Properties predicted by machine learning for materials that may not exist.

With ML-r2SCAN+D3, we obtain for amorphous Ge45Sb5Te50 (remark: a learned potential made the glass) a ΔEf of 0.06 eV/atom.
Calculations on a crystalline Hf3TaN4/a-Al2O3 stack, with 2 interfacial O atoms per nm² with ML-DFT-r2SCAN (remark: a learned potential made the glass) yield an unrelaxed work of separation of 3.10 J/m2.
With an ML model of the study of a defect (r2SCAN+rVV10, against HSE06's band edges), we obtain for Co at an interstitial site in rhombohedral CsK2Au3Sb2 (R-3m) (remark: further charges may be stable) an energy of formation of the defect with the Fermi energy at the gap centre, in the growth limit that favours it of 2.00 eV.
Calculations on the junction between MgTe0.125S0.875 and Mg0.375Cd0.625Se, coherently strained to (001)-oriented Zn0.875Cd0.125Se with ML-HSE06 with spin–orbit coupling (remark: this method failed a lab check) yield a conduction band offset ΔEc (positive if lower in the first layer) of -0.96 eV.
Calculations on Tl2PtCl6 (111) (Fm-3m)/Rh2O3 (100) (Pbcn), coincidence cell 2 with ML-r2SCAN+rVV10 (remark: this method failed a lab check) yield an ideal work of separation (W_sep) of 0.95 J/m2.
Calculations on a-SiO2/a-HfO2 (oxide layer: 75% Mg + 25% Eu) with ML-DFT-r2SCAN (remark: a learned potential made the glass; this method failed a lab check; the HfO2 is largely crystalline) yield a Vth change of -0.367 V.
With ML-DFT-r2SCAN, we obtain for Ga2Se2S (Cc) a lattice contribution to the thermal conductivity at 300 K (directional average, single isotope per element, r2SCAN + BTE) of 5.3 W m⁻¹ K⁻¹.
With ML-DFT-r2SCAN, we obtain for rhombohedral LaSnS (R3m) a shear modulus of 28.6 GPa.